These calculated values have been blurred a little, so none is exact.

The short answer is that the approximate DFT (r2SCAN) barrier to migration in the [0 1 0] direction for silicon diffusing interstitially in F3Y (Pnma, orthorhombic, q = 0) is about 0.65 eV.
The short answer is that the approximate hybrid DFT (HSE06) conduction band offset (Ge relative to Si0.25Ge0.75) for the interface of Ge on Si0.25Ge0.75(001) (remark: the alloy is an ordered stand-in) is about 0.05 eV.
If approximate r2SCAN+rVV10 with HSE06 band edges is used for a Ge(100) (Fd-3m)/KLaTe2(01-12) (R-3m) heterostructure, the resulting valence band offset (Ge relative to KLaTe2) is about 1.66 eV.
According to approximate hybrid DFT (HSE06), the metastable (1−/2−) double acceptor level below the conduction band for a zinc divacancy in sphalerite (SZn) (remark: v_Zn–v_Zn can rearrange into a lower defect) equals about 2.27 eV.
Within the approximate hybrid DFT (HSE06) approximation, the energy of segregation to the interface from within In0.5Ga0.5P for N substituting for As or P at the In0.5Ga0.5P/GaAs(001) interface (1.56×10¹⁴ cm⁻²) takes the value 0.0 eV.
Approximate HSE06 + SOC puts the conduction band offset (In0.6875Al0.1875Ga0.125As relative to In0.9375Al0.0625As0.9375Sb0.0625) for the In0.9375Al0.0625As0.9375Sb0.0625/In0.6875Al0.1875Ga0.125As heterojunction on a (110) InP substrate at 0.1 eV.
The segregation energy relative to the bulk for substitutional Ga on Ge site 5 of plane 3, with 2 Ge and 2 Si nearest neighbors, in wide sample 7 of an amorphous Ti0.50(Si,Ge)0.50 contact to Si0.5Ge0.5, according to approximate r2SCAN (VASP, relaxed, cells: 2), is -0.13 eV.
Approximate hybrid DFT (HSE06) migration barrier in all three dimensions for magnesium diffusing interstitially in OSn (P4/nmm, tetragonal, q = +2) (remark: r2SCAN's barrier changed by +0.50 eV from the smaller supercell to the larger, so it may not be converged in the cell's size): about 0.79 eV.
Question: For Ta on Hf's site next to a vacancy of Hf in HfZrO4 (Pc, an ordered alloy), what is the metastable (2−/3−) triple acceptor level below the conduction band in approximate hybrid DFT (HSE06)? Answer: about 4.08 eV.
According to approximate DFT (r2SCAN), the maximum E_saddle among steps that move the dopant for the zirconium–vacancy pair moving on the aluminum sublattice in Al equals 1.41 eV.
Evaluating the Schottky barrier height for electrons for the GaSb(100)–YGa2 interface (remark: this method failed its lab check) with approximate r2SCAN with HSE06 band edges gives about -0.2 eV.
Here the n-SBH change for sample 4 of the junction between Si0.5Ge0.5 and amorphous Ti0.33(Si,Ge)0.67 with In in place of Ge (atomic layer 3, site 4, first coordination shell: 1 Ti, 1 Ge, 3 Si) is given by approximate r2SCAN (VASP, relaxed, cells: 2, spin orbit: False) as 0.4 eV.
At the approximate r2SCAN+rVV10 with HSE06 band edges level, the conduction band offset (WSeS relative to Mo0.75W0.25S2) for WSeS on Mo0.75W0.25S2 is 0.3 eV.
Here the binding energy for F_O^{1+} + N_O^{2+} → (F_O–N_O)^{3+} (isolated defects minus complex) for oxygen-site nitrogen complexed with oxygen-site fluorine in baddeleyite (O2Zr) is given by approximate DFT (r2SCAN) as about -0.18 eV.
This section concerns In0.875Al0.125P/In0.875Ga0.125P on InP(001), whose conduction band offset (In0.875Ga0.125P relative to In0.875Al0.125P) in approximate HSE06 + SOC is -0.1 eV.
If you need the unrelaxed work of separation for the Al2O3–HfPt interface (remark: a learned potential made the glass), approximate DFT (r2SCAN) gives about 3.6 J m⁻².
